Neural-network predictions for possibly hypothetical materials (not first-principles results).

Calculations on the In2AsP (001)/La3Se4 interface with ML-r2SCAN with HSE06 band edges (remark: this method failed a lab check) yield an electron barrier height of -0.26 eV.
Calculations on the InP (001)/TiNi interface with ML-r2SCAN with HSE06 band edges (remark: this method failed a lab check) yield an electron barrier height of 0.26 eV.
With ML-r2SCAN with HSE06 band edges, we obtain for the GaAs (110)/Y2C interface (remark: this method failed a lab check) an electron barrier height of 0.45 eV.
With ML-r2SCAN with HSE06 band edges, we obtain for the β-Ga2O3 (100)/ScNi interface (remark: this method failed a lab check) an electron barrier height of -0.02 eV.
With ML-r2SCAN with HSE06 band edges, we obtain for the diamond (001)/TaNi2Ga interface (remark: this method failed a lab check) an electron barrier height of 4.21 eV.
With ML-r2SCAN with HSE06 band edges, we obtain for the ZnO (10-10)/NiGe interface (remark: this method failed a lab check) an electron barrier height of 0.04 eV.
With ML-r2SCAN with HSE06 band edges, we obtain for the diamond (110)/ScB2 interface (remark: this method failed a lab check) an electron barrier height of 4.27 eV.
With ML-r2SCAN with HSE06 band edges, we obtain for the ZnS (110)/PtZn interface (remark: this method failed a lab check) an electron barrier height of 1.61 eV.
With ML-r2SCAN with HSE06 band edges, we obtain for the 3C-SiC (001)/ZrPt3 interface (remark: this method failed a lab check) an electron barrier height of 0.70 eV.
Calculations on Cu3Se2 on AlN(000-1) with ML-r2SCAN with HSE06 band edges (remark: this method failed a lab check) yield an electron barrier height of 3.88 eV.
With ML-r2SCAN with HSE06 band edges, we obtain for TaIr3 on GaSb(001) (remark: this method failed a lab check) an electron barrier height of 0.46 eV.
Calculations on the Ga2AsP (001)/NbSi2 interface with ML-r2SCAN with HSE06 band edges (remark: this method failed a lab check) yield an electron barrier height of 1.05 eV.
Calculations on the CdS (10-10)/NbB interface with ML-r2SCAN with HSE06 band edges (remark: this method failed a lab check) yield an electron barrier height of 0.20 eV.
Calculations on the In2AsP (001)/Pt2Ga3 interface with ML-r2SCAN with HSE06 band edges (remark: this method failed a lab check) yield an electron barrier height of 0.04 eV.
Calculations on ScPt3 on AlN(000-1) with ML-r2SCAN with HSE06 band edges (remark: this method failed a lab check) yield an electron barrier height of 2.31 eV.
With ML-r2SCAN with HSE06 band edges, we obtain for the AlSb (110)/Au3In interface (remark: this method failed a lab check) an electron barrier height of 1.11 eV.